Surrogate-model predictions

{"formula": "W(110) on Ti-ended CaTiO3(010) (orthorhombic perovskite structure)", "xc": "surrogate r2SCAN+rVV10", "remark": "this method failed a lab check: a work of adhesion's change between two substrates", "work of separation [J/m²]": 2.67}
{"formula": "fcc Au(111) with a cubic SrMg(110) overlayer", "xc": "surrogate r2SCAN+rVV10", "work of separation [J/m²]": 2.53}
{"formula": "tetragonal AgInS2(110) with a tetragonal CuInSe2(110) overlayer", "xc": "surrogate r2SCAN+rVV10", "work of separation [J/m²]": 1.09}
{"formula": "trigonal Tm2O2S(0001) with a trigonal Ta2C(10-10) overlayer", "xc": "surrogate r2SCAN+rVV10", "remark": "this method failed a lab check: work of separation", "work of separation [J/m²]": 2.75}
{"formula": "cubic Li2Te(110) with an orthorhombic TlI(001) overlayer", "xc": "surrogate r2SCAN+rVV10", "work of separation [J/m²]": 0.56}
{"formula": "P63/mcm Zr5Si3(0001) on P63/mcm Hf5Si3(0001)", "xc": "surrogate r2SCAN+rVV10", "work of separation [J/m²]": 4.66}
{"formula": "cubic Ge(111) with a hexagonal NbB2(0001) overlayer", "xc": "surrogate r2SCAN+rVV10", "remark": "this method failed a lab check: work of separation", "work of separation [J/m²]": 3.42}
{"formula": "orthorhombic InGaN2(100) [wurtzite (11-20)] with a cubic AlAs(110) overlayer", "xc": "surrogate r2SCAN+rVV10", "work of separation [J/m²]": 1.44}
{"formula": "rhombohedral Y6WO12(11-20) with a tetragonal Ba2Nb5O9(001) overlayer", "xc": "surrogate r2SCAN+rVV10", "remark": "this method failed a lab check: work of separation", "work of separation [J/m²]": 1.44}
{"formula": "cubic TiCoSb(110) with a chalcopyrite CuAlTe2(110) overlayer", "xc": "surrogate r2SCAN+rVV10", "work of separation [J/m²]": 2.03}
{"formula": "tetragonal ScVO4(101) with a monoclinic Nb2Se(001) overlayer", "xc": "surrogate r2SCAN+rVV10", "remark": "this method failed a lab check: work of separation", "work of separation [J/m²]": 1.01}
{"formula": "rhombohedral LiPb(10-11) with a cubic YZn(100) overlayer", "xc": "surrogate r2SCAN+rVV10", "work of separation [J/m²]": 2.48}
{"formula": "orthorhombic Sr2Ge(001) with a β-Mo2N(100) overlayer", "xc": "surrogate r2SCAN+rVV10", "remark": "this method failed a lab check: work of separation", "work of separation [J/m²]": 1.63}
{"formula": "cubic LaZn(100) with a CaCu5-type YCo5(10-10) overlayer", "xc": "surrogate r2SCAN+rVV10", "work of separation [J/m²]": 3.6}
{"formula": "cubic K2Pt(110) with a rhombohedral Ti2O3(01-12) overlayer", "xc": "surrogate r2SCAN+rVV10", "remark": "this method failed a lab check: work of separation", "work of separation [J/m²]": 0.95}
{"formula": "tetragonal LaCuOSe(101) with a cubic YP(100) overlayer", "xc": "surrogate r2SCAN+rVV10", "remark": "this method failed a lab check: work of separation", "work of separation [J/m²]": 1.22}
{"formula": "cubic Tl2PtCl6(110) with a WC-type ZrTe(10-10) overlayer", "xc": "surrogate r2SCAN+rVV10", "remark": "this method failed a lab check: work of separation", "work of separation [J/m²]": 0.24}
{"formula": "trigonal Ti2O(10-10) with a tetragonal CuAl2(110) overlayer", "xc": "surrogate r2SCAN+rVV10", "work of separation [J/m²]": 3.73}
{"formula": "Au(111)/HfO2(001) (tetragonal zirconia structure)", "xc": "surrogate r2SCAN+rVV10", "remark": "this method failed a lab check: a work of adhesion's change between two substrates", "work of separation [J/m²]": 0.61}
{"formula": "I4/mmm WSi2(001) on C2/m CuNbO3(110)", "xc": "surrogate r2SCAN+rVV10", "remark": "this method failed a lab check: work of separation", "work of separation [J/m²]": 2.01}
{"formula": "cubic LaSn3(100) with a bcc Na(110) overlayer", "xc": "surrogate r2SCAN+rVV10", "work of separation [J/m²]": 1.11}
{"formula": "orthorhombic antiperovskite Ba3GeO(010) with a tetragonal ZrS(001) overlayer", "xc": "surrogate r2SCAN+rVV10", "remark": "this method failed a lab check: work of separation", "work of separation [J/m²]": 0.67}
{"formula": "hexagonal Li3As(10-11) with a cubic LaP(100) overlayer", "xc": "surrogate r2SCAN+rVV10", "work of separation [J/m²]": 0.97}
{"formula": "pyrite-type PdAs2(100) with an α-W(100) overlayer", "xc": "surrogate r2SCAN+rVV10", "work of separation [J/m²]": 3.77}
{"formula": "tetragonal MoSi2(110) with a tetragonal Zr5Te4(100) overlayer", "xc": "surrogate r2SCAN+rVV10", "work of separation [J/m²]": 1.13}
{"formula": "orthorhombic LaGaO3(100) with a rutile IrO2(100) overlayer", "xc": "surrogate r2SCAN+rVV10", "remark": "this method failed a lab check: work of separation", "work of separation [J/m²]": 3.22}
{"formula": "cubic Rb2S(110) with an α-Li3N(10-10) overlayer", "xc": "surrogate r2SCAN+rVV10", "work of separation [J/m²]": 0.37}
{"formula": "CuZn(110)/Ta3N5(110) (pseudobrookite structure)", "xc": "surrogate r2SCAN+rVV10", "remark": "this method failed its lab check", "work of separation [J/m²]": 1.19}
{"formula": "V(110) on MoB(112) (α-MoB structure)", "xc": "surrogate r2SCAN+rVV10", "remark": "this method has passed no lab check, and failed one on pairs that react", "work of separation [J/m²]": 5.38}
{"formula": "half-Heusler TaRuSb(110) with a cubic ZnS(110) overlayer", "xc": "surrogate r2SCAN+rVV10", "work of separation [J/m²]": 1.36}
{"formula": "palmierite-type Ba3P2O8(0001) with a tetragonal W5Si3(101) overlayer", "xc": "surrogate r2SCAN+rVV10", "remark": "this method failed a lab check: work of separation", "work of separation [J/m²]": 0.79}
{"formula": "β-TeO3(10-11) with an α-Al(111) overlayer", "xc": "surrogate r2SCAN+rVV10", "remark": "this method failed a lab check: work of separation", "work of separation [J/m²]": 5.74}